Surrogate-model predictions

ML-predicted HSE06 predicts that the oxygen–platinum complex (O_{Si}–Pt_{C}) in 3C-silicon carbide (F-43m, no. 216) (remark: shallow levels aren't counted) has a trap level Et − Ev (-/2-) of 2.22 eV.